Machine-learning estimates, not calculations

crystal, method, remark, interface separation energy [J/m²]
orthorhombic Zr3AlN(021) on top of SiO2(001) (P4_12_12), ML-estimated r2SCAN+rVV10, this method failed a lab check: work of separation, 2.67
cubic TaN(100) on top of orthorhombic P(010), ML-estimated r2SCAN+rVV10, this method failed a lab check: work of separation, 1.36
Pbam Ru5Si3(100) on Pnma ZrPtGe(101), ML-estimated r2SCAN+rVV10, -, 4.78
orthorhombic TiP2S6(100) on top of tetragonal BaTe2(101), ML-estimated r2SCAN+rVV10, -, 0.28
hexagonal Cr2AlC(0001) on top of SiO2(101) (P4_12_12), ML-estimated r2SCAN+rVV10, this method failed a lab check: work of separation, 2.77
orthorhombic Sc2Se3(001) on top of orthorhombic PdS2(001), ML-estimated r2SCAN+rVV10, -, 0.41
SiC(110) (F-43m) on top of cubic BaF2(110), ML-estimated r2SCAN+rVV10, -, 1.39
tetragonal Mo5Si3(110) on top of tetragonal Cu2HgSiTe4(110), ML-estimated r2SCAN+rVV10, this method failed a lab check: work of separation, 2.41